amorphous Fe59Ta17P24 alloy was studied in ML-DFT (r2SCAN) (remark: a learned potential made the glass; the modulus is about 15% above a fully relaxed glass's), where its modulus of elasticity equals 158 GPa.
a-Ge79As21 was studied in ML-r2SCAN+rVV10 (remark: a learned potential made the glass), where its modulus of elasticity equals 65 GPa.
amorphous 20.5Al2O3·38.6SiO2·36.1HfO2·4.8TeO2 was studied in ML-r2SCAN+rVV10 (remark: a learned potential made the glass), where its modulus of elasticity equals 106 GPa.
a-Pb0.59Zr0.28Al0.13O1.099N0.164 was studied in ML-r2SCAN+rVV10 (remark: a learned potential made the glass), where its modulus of elasticity equals 50.7 GPa.
Within ML-r2SCAN+rVV10, a-Cu17Si14N69 (2.812 g/cm3) (remark: a learned potential made the glass) is found to have a modulus of elasticity of 207 GPa.
Within ML-r2SCAN+rVV10, amorphous 52HfO2·33SiO2·15ZrO2 (remark: a learned potential made the glass) is found to have a modulus of elasticity of 112 GPa.
Within ML-r2SCAN+rVV10, a-Zr0.51Sr0.41Si0.08O1.32N0.18 (remark: a learned potential made the glass) is found to have a modulus of elasticity of 86 GPa.
Within ML-r2SCAN+rVV10, a-Ge8Si92 (remark: a learned potential made the glass) is found to have a modulus of elasticity of 99 GPa.